Calculated results with some random noise added

At the approximate HSE06 level, a single F interstitial directly beside the Lu-on-Hf substitution in m-HfO2 (remark: Lu_Hf–F_i(0) can rearrange into a lower defect; the host may rearrange around Lu_Hf–F_i(0); Lu_Hf–F_i can rearrange into a lower defect; F_i(+1) can rearrange into a lower defect; F_i can rearrange into a lower defect) shows a pair binding energy (Lu_Hf(-1) + F_i(+1) → Lu_Hf–F_i(0)) of 1.04 eV.